A fitted model's guesses for materials that may not exist.

| Crystal | Space group | Theory | Remark | Highest Γ-point phonon frequency [cm^-1] |
|---|---|---|---|---|
| CuZnAl2GeAs3Se2 | C222, No. 21 | ML-r²SCAN+rVV10 | without LO-TO splitting | 377 |
| KNaSb2O4 | C2/m | ML-PBEsol+U | without LO-TO splitting | 683 |
| Gd4In6Ga5Ag5O25 | P-1, No. 2 | ML-DFT (r2SCAN) | without LO-TO splitting | 690 |
| Hf2TiN | Immm, No. 71 | ML-DFT (r2SCAN) | without LO-TO splitting | 587 |